Estimated by a model fitted to DFT

With surrogate r2SCAN, we obtain for diffusion of Zr-site Mn via Zr vacancies in ZrO2 [P42/nmc] (tetragonal, net charge -4) a migration barrier of 2.96 eV. With surrogate HSE06, we obtain for the I(O)–Vac(Al) complex in theta-Al2O3 (remark: shallow levels aren't counted) a (0/−) thermodynamic transition level above the valence band edge of 2.66 eV. Calculations on Cu on In's site next to Lu on In's site in zinc-blende InP [F-43m] with ML-predicted HSE06 (remark: shallow levels aren't counted) yield a (−/2−) thermodynamic transition level above the valence band edge of 0.55 eV. With ML-estimated HSE06, we obtain for the K(i)–Na(i) complex in monoclinic HfO2 an Eb for Fermi level at the host's own trapped hole's level (positive means attraction) of -0.08 eV. With ML-HSE06, we obtain for the H(i)–Ni(i) complex in cubic diamond (C) an Eb for neutral pair from neutral constituents (positive means attraction) of 1.41 eV. With ML-predicted HSE06, we obtain for the P(Si)–Pd(Si) complex in c-Si (remark: shallow levels aren't counted) a (0/−) thermodynamic transition level above the valence band edge of 1.01 eV. Calculations on the Al(Ga)–Mn(i) complex in β-Ga2O3 with estimated HSE06 (remark: shallow levels aren't counted) yield a (2+/+) thermodynamic transition level above the valence band edge of 2.65 eV. Calculations on the Y(Sc)–Vac(Sc) complex in C-type Sc2O3 with ML-HSE06 yield an Eb for Fermi level at the conduction band minimum (positive means attraction) of 0.19 eV. Calculations on diffusion of C-site Bi via C vacancies in SiC [P63mc] (4H, singly positive) with ML-estimated r2SCAN yield a migration barrier of 5.67 eV. Calculations on the Sn(W)–Ta(W) complex in 2H-WS2 with ML-estimated HSE06 yield an Eb for Sn(W)^2- + Ta(W)^- ⇌ (Sn(W)-Ta(W))^3- (positive means attraction) of -1.05 eV. With estimated HSE06, we obtain for Sn on Si's site next to Zr on Si's site in beta-Si3N4 [P63/m] (remark: shallow levels aren't counted) a (0/2−) thermodynamic transition level below the conduction band edge of 1.79 eV. With ML-predicted HSE06, we obtain for the Sn(Ga)–F(i) complex in zinc blende GaAs [F-43m] an Eb for Sn(Ga)^+ + F(i)^- ⇌ (Sn(Ga)-F(i))^0 (positive means attraction) of 0.4 eV. With ML-estimated HSE06, we obtain for the In(Sn)–Se(O) complex in rutile SnO2 an Eb for neutral pair from neutral constituents (positive means attraction) of 1.17 eV. With estimated HSE06, we obtain for the Al(Ca)–Cl(i) complex in alpha-CaF2 an Eb for Al(Ca)^+ + Cl(i)^2+ ⇌ (Al(Ca)-Cl(i))^3+ (positive means attraction) of -0.08 eV. Calculations on In on Zn's site next to interstitial O in wurtzite ZnO [P63mc] with ML-predicted HSE06 (remark: shallow levels aren't counted) yield a (+/0) thermodynamic transition level below the conduction band edge of 0.1 eV. With ML-estimated r2SCAN, we obtain for diffusion of P-site F via P vacancies in GaP [F-43m] (zinc-blende, singly negative) a migration barrier of 2.66 eV.